Estimates for ideal, clean interfaces

{"formula": "Au(001) on NbB(010) (CrB structure)", "xc": "ML-predicted r2SCAN+rVV10", "remark": "this method has passed no lab check, and failed one on pairs that react", "reversible work per unit area to separate the interface into two free surfaces [J/m2]": 3.8}